Ta2Ba4TeO12 (space group R3m, no. 160) (calculated at 300 K) was studied in ML-DFT (r2SCAN), where its C_V per unit volume equals 2.30 MJ/(m³ K).
Within ML-DFT (r2SCAN), IrBe2H5 (space group P4/nmm, no. 129) (calculated at 300 K) is found to have a C_V per unit volume of 2.44 MJ/(m³ K).
Within ML-r2SCAN+U, MnTiAs2O8 (space group I-4m2, no. 119) (calculated at 300 K) is found to have a C_V per unit volume of 2.71 MJ/(m³ K).
Within ML-DFT (r2SCAN), Cd3Hf3Li2Na4F24 (space group P3, no. 143) (calculated at 300 K) is found to have a C_V per unit volume of 2.87 MJ/(m³ K).
La4N2Se3 (space group C2/c) (at 300 K) was studied in ML-DFT (r2SCAN), where its C_V per unit volume equals 1.51 MJ/(m³ K).
NaCs5As2 (space group P6_3/mmc, no. 194) (calculated at 300 K) was studied in ML-r2SCAN+rVV10, where its C_V per unit volume equals 0.96 MJ/(m³ K).
Within ML-DFT (r2SCAN), B2O3 (space group P3_121, no. 152) (calculated at 300 K) is found to have a C_V per unit volume of 2.16 MJ/(m³ K).
Within ML-DFT (r2SCAN), NiMgO2 (space group Pmc2_1, no. 26) (calculated at 300 K) is found to have a C_V per unit volume of 3.24 MJ/(m³ K).
Sn3As4 (space group P-43m, no. 215) (calculated at 300 K) was studied in ML-DFT (r2SCAN), where its C_V per unit volume equals 1.41 MJ/(m³ K).
Within ML-DFT (r2SCAN), BaSi6OP8 (space group Imm2, no. 44) (calculated at 300 K) is found to have a C_V per unit volume of 1.60 MJ/(m³ K).
IrLaCaO6 (space group P-31c, no. 163) (calculated at 300 K) was studied in ML-DFT (r2SCAN), where its C_V per unit volume equals 2.34 MJ/(m³ K).
Au2SrF8 (space group P2_1/c, no. 14) (calculated at 300 K) was studied in ML-DFT (r2SCAN), where its C_V per unit volume equals 2.26 MJ/(m³ K).
double perovskite SmSr2SbO6 (calculated at 300 K) was studied in ML-DFT (r2SCAN), where its C_V per unit volume equals 2.33 MJ/(m³ K).
K6RbCs2P3 (space group P-3m1, no. 164) (calculated at 300 K) was studied in ML-DFT (r2SCAN), where its C_V per unit volume equals 1.11 MJ/(m³ K).
Na8B5N10I (space group Imma, no. 74) (calculated at 300 K) was studied in ML-DFT (r2SCAN), where its C_V per unit volume equals 1.93 MJ/(m³ K).
Within ML-r2SCAN+rVV10, SrCaAs2 (space group P-62m) (at 300 K) is found to have a C_V per unit volume of 1.40 MJ/(m³ K).
GaAuS2 (space group Cc, no. 9) (calculated at 300 K) was studied in ML-DFT (r2SCAN), where its C_V per unit volume equals 1.70 MJ/(m³ K).
BaZn2As2O8 (space group P-1, no. 2) (calculated at 300 K) was studied in ML-DFT (r2SCAN), where its C_V per unit volume equals 2.07 MJ/(m³ K).
Within ML-DFT (r2SCAN), ZrIrSb (space group F-43m) (at 300 K) is found to have a C_V per unit volume of 1.87 MJ/(m³ K).
In8CoZn3O16 (space group P-4m2, no. 115) (calculated at 300 K) was studied in ML-r2SCAN+U, where its C_V per unit volume equals 2.63 MJ/(m³ K).
CdSb2O4 (space group P4_2/mbc, no. 135) (calculated at 300 K) was studied in ML-DFT (r2SCAN), where its C_V per unit volume equals 1.94 MJ/(m³ K).
Ba2Ge5N8 (space group Pmn2_1, no. 31) (calculated at 300 K) was studied in ML-DFT (r2SCAN), where its C_V per unit volume equals 2.06 MJ/(m³ K).
Within ML-DFT (r2SCAN), Sm3NiInS7 (space group P63) (at 300 K) is found to have a C_V per unit volume of 1.73 MJ/(m³ K).
Within ML-DFT (r2SCAN), YAgO2 (space group Pnma) (at 300 K) is found to have a C_V per unit volume of 2.36 MJ/(m³ K).
Within ML-DFT (r2SCAN), Al2Ga2SeS3 (space group C2, no. 5) (calculated at 300 K) is found to have a C_V per unit volume of 1.61 MJ/(m³ K).
CrMnBiSr3O8 (space group Amm2, no. 38) (calculated at 300 K) was studied in ML-r2SCAN+U, where its C_V per unit volume equals 2.58 MJ/(m³ K).
Within ML-DFT (r2SCAN), NASICON-type NaHf2As3O12 (calculated at 300 K) is found to have a C_V per unit volume of 2.02 MJ/(m³ K).
RbHf3Cd7P9 (space group R3) (at 300 K) was studied in ML-r2SCAN+rVV10, where its C_V per unit volume equals 1.57 MJ/(m³ K).
Within ML-DFT (r2SCAN), Bi6LuSm2I3O12 (space group P1, no. 1) (calculated at 300 K) is found to have a C_V per unit volume of 1.84 MJ/(m³ K).
Within ML-DFT (r2SCAN), LiSb(PO4)(OH) (space group P-1) (at 300 K) is found to have a C_V per unit volume of 2.23 MJ/(m³ K).
Within ML-DFT (r2SCAN), RuAsSe (space group P2_1/c, no. 14) (calculated at 300 K) is found to have a C_V per unit volume of 2.15 MJ/(m³ K).
Within ML-DFT (r2SCAN), FeNa3N2 (space group Ibam, no. 72) (calculated at 300 K) is found to have a C_V per unit volume of 2.52 MJ/(m³ K).